# A fitted model's guesses for possibly hypothetical materials (not first-principles results)

Rb<sub>2</sub>Pb(CO<sub>3</sub>)<sub>2</sub> [R-3m]
functional: ML-r2SCAN meta-GGA
remark: without LO-TO splitting
top optical phonon: 1437 cm-1

K<sub>4</sub>Na<sub>4</sub>PoH<sub>6</sub> [R-3m]
functional: ML-r2SCAN meta-GGA
remark: without LO-TO splitting
top optical phonon: 1234 cm-1

Ba<sub>4</sub>Pd<sub>2</sub>O [P2<sub>1</sub>/m]
functional: ML-r2SCAN meta-GGA
remark: without LO-TO splitting
top optical phonon: 250 cm-1

BiBeF<sub>5</sub> [C2/c]
functional: ML-r2SCAN meta-GGA
remark: without LO-TO splitting
top optical phonon: 825 cm-1

BaSmInS<sub>3</sub> [P4<sub>2</sub>/m]
functional: ML-r2SCANh
remark: without LO-TO splitting
top optical phonon: 300 cm-1

CaCr<sub>2</sub>(P<sub>2</sub>O<sub>7</sub>)<sub>2</sub> [R3]
functional: ML-r2SCAN meta-GGA
remark: without LO-TO splitting
top optical phonon: 1248 cm-1

AgNbO<sub>3</sub> [R-3c]
functional: ML-r2SCAN meta-GGA
remark: without LO-TO splitting
top optical phonon: 852 cm-1

Tl2Pt(CN)4 [P21/c]
functional: ML-r2SCAN meta-GGA
remark: without LO-TO splitting
top optical phonon: 2219 cm-1

Bi<sub>2</sub>W<sub>3</sub>O<sub>12</sub> [P2<sub>1</sub>2<sub>1</sub>2]
functional: ML-r2SCAN+U
remark: without LO-TO splitting
top optical phonon: 989 cm-1

pyrochlore Pr<sub>2</sub>Zr<sub>2</sub>O<sub>7</sub>
functional: ML-HSEsol
remark: without LO-TO splitting
top optical phonon: 766 cm-1

Y<sub>3</sub>AlBS<sub>7</sub> [R-3]
functional: ML-r2SCAN meta-GGA
remark: without LO-TO splitting
top optical phonon: 687 cm-1

Y<sub>4</sub>NiGe<sub>8</sub> [Pmm2]
functional: ML-r2SCAN meta-GGA
remark: without LO-TO splitting
top optical phonon: 264 cm-1

Gd<sub>2</sub>TeO<sub>6</sub> [P2<sub>1</sub>2<sub>1</sub>2<sub>1</sub>]
functional: ML-r2SCAN meta-GGA
remark: without LO-TO splitting
top optical phonon: 746 cm-1

Ag<sub>2</sub>CdGeS<sub>4</sub> [I-42m]
functional: ML-r2SCAN+rVV10
remark: without LO-TO splitting
top optical phonon: 382 cm-1

AgFeSi2O6 [C2/c]
functional: ML-r2SCAN+U
remark: without LO-TO splitting
top optical phonon: 1056 cm-1

Ca<sub>3</sub>Mo<sub>2</sub>O<sub>9</sub> [C2/c]
functional: ML-HSE06 hybrid DFT
remark: without LO-TO splitting
top optical phonon: 920 cm-1

Cs2HfW3O12 [C2]
functional: ML-r2SCAN meta-GGA
remark: without LO-TO splitting
top optical phonon: 963 cm-1

HoZn2AgSe4 [P1]
functional: ML-r2SCAN+rVV10
remark: without LO-TO splitting
top optical phonon: 229 cm-1

SiMo3Se2S6 [P-6m2]
functional: ML-r2SCAN+rVV10
remark: without LO-TO splitting
top optical phonon: 507 cm-1

Ni<sub>7</sub>As<sub>2</sub>Te [P-6m2]
functional: ML-r2SCAN meta-GGA
remark: without LO-TO splitting
top optical phonon: 279 cm-1

CuMgRuO<sub>4</sub> [Imma]
functional: ML-r2SCAN meta-GGA
remark: without LO-TO splitting
top optical phonon: 662 cm-1

ZnVTeCl<sub>5</sub> [P-1]
functional: ML-r2SCAN+U
remark: without LO-TO splitting
top optical phonon: 362 cm-1

TlCd2Cu3Ge2S8 [I-42m]
functional: ML-r2SCAN+rVV10
remark: without LO-TO splitting
top optical phonon: 395 cm-1

La<sub>6</sub>ZnSn<sub>2</sub>S<sub>14</sub> [P3]
functional: ML-r2SCAN meta-GGA
remark: without LO-TO splitting
top optical phonon: 387 cm-1

Ba<sub>2</sub>CaBi<sub>2</sub> [Cmc2<sub>1</sub>]
functional: ML-r2SCAN+rVV10
remark: without LO-TO splitting
top optical phonon: 188 cm-1

La3Gd7O15 [Pca21]
functional: ML-r2SCAN+D4
remark: without LO-TO splitting
top optical phonon: 603 cm-1

SrZn<sub>2</sub>BeO<sub>4</sub> [I-42m]
functional: ML-r2SCAN meta-GGA
remark: without LO-TO splitting
top optical phonon: 713 cm-1

PrNdW<sub>2</sub>N<sub>6</sub> [Pc]
functional: ML-r2SCAN meta-GGA
remark: without LO-TO splitting
top optical phonon: 939 cm-1

Sr<sub>6</sub>ZnSn(BO<sub>3</sub>)<sub>6</sub> [R32]
functional: ML-r2SCANh
remark: without LO-TO splitting
top optical phonon: 1346 cm-1

UAl4Sb3Te6S2 [P321]
functional: ML-r2SCANh
remark: without LO-TO splitting
top optical phonon: 463 cm-1

CaIrVO<sub>6</sub> [C2/c]
functional: ML-r2SCAN+U
remark: without LO-TO splitting
top optical phonon: 741 cm-1

BaB<sub>2</sub>O<sub>4</sub> [P2<sub>1</sub>2<sub>1</sub>2<sub>1</sub>]
functional: ML-r2SCAN meta-GGA
remark: without LO-TO splitting
top optical phonon: 1498 cm-1